Estimated by a model fitted to DFT

According to estimated DFT-HSE06, the Ge<sub>Si</sub>-Cu<sub>i</sub> complex in α-quartz SiO<sub>2</sub> (space group No. 154) (remark: shallow levels aren't counted) has a double donor level (2+/1+) above E<sub>v</sub> of 1.32 eV.
At the ML-estimated DFT-HSE06 level, the Sc<sub>Ga</sub>-F<sub>i</sub> complex in ZB GaAs (remark: shallow levels aren't counted) shows a transition level (1+/1-) above E<sub>v</sub> of 0.2 eV.
At the ML-estimated DFT-HSE06 level, the Hf<sub>In</sub>-Ni<sub>i</sub> complex in bixbyite In<sub>2</sub>O<sub>3</sub> (remark: shallow levels aren't counted) shows a double donor level (2+/1+) above E<sub>v</sub> of 1.96 eV.
At the surrogate DFT-HSE06 level, Be on Zn's site next to Re on Ga's site in InGaZnO4 (space group P2/m) (an ordered alloy) (remark: shallow levels aren't counted) shows a transition level (4+/3+) above E<sub>v</sub> of 1.32 eV.
According to estimated DFT-HSE06, the As<sub>O</sub>-H<sub>i</sub> complex in cubic Sc<sub>2</sub>O<sub>3</sub> (remark: shallow levels aren't counted) has a transition level (0/2-) above E<sub>v</sub> of 4.38 eV.
At the estimated DFT-HSE06 level, Sn on C's site next to Te on C's site in C (space group Fd-3m) (remark: shallow levels aren't counted) shows a double donor level (2+/1+) above E<sub>v</sub> of 2.53 eV.
According to ML-estimated DFT-HSE06, the Cl<sub>C</sub>-Be<sub>i</sub> complex in 4H-SiC (remark: shallow levels aren't counted) has a triple donor level (3+/2+) above E<sub>v</sub> of 1.59 eV.
At the surrogate DFT-HSE06 level, Te on O's site next to Zr on Ga's site in β-Ga2O3 (space group C2/m) (remark: shallow levels aren't counted) shows a transition level (5+/3+) above E<sub>v</sub> of 0.64 eV.
According to ML-DFT-HSE06, the Re<sub>Hf</sub>-Li<sub>i</sub> complex in polar orthorhombic HfO<sub>2</sub> (space group No. 29) (remark: shallow levels aren't counted) has an acceptor level (0/1-) above E<sub>v</sub> of 4.65 eV.
According to surrogate DFT-HSE06, the Cl<sub>O</sub>-Sn<sub>Mg</sub> complex in periclase (MgO) (remark: shallow levels aren't counted) has a transition level (3+/1+) above E<sub>v</sub> of 3.95 eV.
At the estimated DFT-HSE06 level, the Be<sub>Si</sub>-V<sub>Si</sub> complex in β-Si<sub>3</sub>N<sub>4</sub> (remark: shallow levels aren't counted) shows a donor level (1+/0) above E<sub>v</sub> of 0.27 eV.
According to surrogate DFT-HSE06, Mg on B's site next to interstitial vanadium (V, which isn't a vacancy) in h-BN (space group P63/mmc) (remark: shallow levels aren't counted) has an acceptor level (0/1-) above E<sub>v</sub> of 5.14 eV.
At the ML-DFT-HSE06 level, the Cr<sub>i</sub>-H<sub>i</sub> complex in diamond cubic Si (remark: shallow levels aren't counted) shows a donor level (1+/0) above E<sub>v</sub> of 0.24 eV.
At the ML-predicted DFT-HSE06 level, the N<sub>F</sub>-Na<sub>Ca</sub> complex in CaF<sub>2</sub> (space group No. 225) (remark: shallow levels aren't counted) shows a transition level (4+/3+) above E<sub>v</sub> of 0.31 eV.
At the ML-predicted DFT-HSE06 level, the Be<sub>Al</sub>-Sn<sub>Al</sub> complex in theta-Al<sub>2</sub>O<sub>3</sub> (remark: shallow levels aren't counted) shows a transition level (0/2-) above E<sub>v</sub> of 5.55 eV.
At the ML-DFT-HSE06 level, the Ga<sub>La</sub>-V<sub>La</sub> complex in hexagonal La<sub>2</sub>O<sub>3</sub> (space group No. 164) (remark: shallow levels aren't counted) shows a transition level (3-/5-) above E<sub>v</sub> of 4.7 eV.
At the ML-DFT-HSE06 level, the I<sub>O</sub>-Co<sub>i</sub> complex in cubic Y<sub>2</sub>O<sub>3</sub> (space group No. 206) (remark: shallow levels aren't counted) shows a transition level (4+/3+) above E<sub>v</sub> of 0.58 eV.
At the surrogate DFT-HSE06 level, the Se<sub>O</sub>-Sn<sub>Zr</sub> complex in monoclinic ZrO<sub>2</sub> (remark: shallow levels aren't counted) shows a transition level (0/2-) above E<sub>v</sub> of 4.25 eV.
At the surrogate DFT-HSE06 level, the C<sub>i</sub>-Co<sub>i</sub> complex in HfZrO<sub>4</sub> (space group No. 7) (an ordered alloy) (remark: shallow levels aren't counted) shows a double acceptor level (1-/2-) above E<sub>v</sub> of 4.63 eV.
At the ML-predicted DFT-HSE06 level, the Zn<sub>Al</sub>-Zn<sub>Al</sub> complex in wurtzite AlN (space group No. 186) (remark: shallow levels aren't counted) shows an acceptor level (0/1-) above E<sub>v</sub> of 0.81 eV.
According to surrogate DFT-HSE06, W on Zr's site next to interstitial K in ZrSiO4 (space group I41/amd) (remark: shallow levels aren't counted) has a transition level (0/2-) above E<sub>v</sub> of 5.56 eV.
At the ML-DFT-HSE06 level, the Al<sub>Ga</sub>-O<sub>i</sub> complex in wurtzite GaN (space group No. 186) (remark: shallow levels aren't counted) shows a transition level (0/2-) above E<sub>v</sub> of 2.63 eV.
According to surrogate DFT-HSE06, the Nb<sub>Mo</sub>-Si<sub>S</sub> complex in 2H-MoS<sub>2</sub> (remark: shallow levels aren't counted) has an acceptor level (0/1-) above E<sub>v</sub> of 0.33 eV.
At the estimated DFT-HSE06 level, the P<sub>In</sub>-Y<sub>In</sub> complex in zinc-blende InP (remark: shallow levels aren't counted) shows a donor level (1+/0) above E<sub>v</sub> of 1.01 eV.